## film of VIr3(110) on La2O2Te(101)
ML-r2SCAN+rVV10 with HSE06 band edges results
remark: this method failed a lab check
electron Schottky barrier: 1.20 eV

## Cr3Ga/SiGe(110) Schottky contact
ML-r2SCAN with HSE06 band edges results
remark: this method failed a lab check
electron Schottky barrier: 0.59 eV

## orthorhombic Bi5Sr4Sb5 (Cmmm)
ML-r2SCAN+rVV10 results
bulk modulus B0: 41.5 GPa

## triclinic GaInAl6Sb8 (P-1)
ML-r2SCAN+rVV10 results
hole mass: 0.39 m_0

## triclinic Zn3Ag2O4 (P1)
ML-DFT (r2SCAN) results
ΔEf: -1.08 eV/atom

## monoclinic C4H16Cl4AgN2O2 (C2/c)
ML-hybrid DFT (HSE06) results
estimated bandgap: 1.72 eV

## tetragonal lutetium pyrogermanate (P41212)
ML-hybrid DFT (HSE06) results
estimated bandgap: 5.65 eV

## monoclinic C10H7N3O5Zn (Cc)
ML-DFT (r2SCAN) results
r2SCAN electronic dielectric constant: 2.92